Estimates, from a fitted model

For each compound: ML-estimated fusion temperature [kelvins]; ML-estimated formation enthalpy [eV/atom]; ML-estimated heat conductivity [W/(m K)]; ML-estimated Young modulus [GPa]; ML-estimated highest phonon frequency [wavenumbers]
SrMo2 | 1600 0.27 20.8 90 260
barium nitride (Ba3N4) | 1100 -0.64 1.61 50 1200
BaFe2S2.53Te0.0046Se0.4554 | 1400 -1.19 1.35 52 410
GdK | 850 0.12 8.1 13 120
strontium gallium selenide (SrGa4Se7) | 1300 -1.04 0.70 55 290
Rb9Cr6BI30 | 750 -0.96 0.467 16 320
ScPt2 intermetallic | 2100 -1.01 13.3 230 260
calcium strontium oxide (Ca0.5Sr0.5O1.968) | 1500 -2.25 2.36 110 840